Output of a DFT surrogate for possibly hypothetical materials:

* copper zinc germanium selenide (Cu₂ZnGeSe₄) [I4̄2m]: ML-r2SCAN meta-GGA r2SCAN-BTE orientationally averaged lattice thermal conductivity at 300 K in the isotopically pure limit 6.8 W/(m·K)